1. cubic Y6Mg23Si (No. 225): ML-r2SCAN meta-GGA wavelength (dip in reflectance) 594 nm
2. orthorhombic ErCr6Ge6 (No. 38): ML-r2SCAN meta-GGA wavelength (dip in reflectance) 483 nm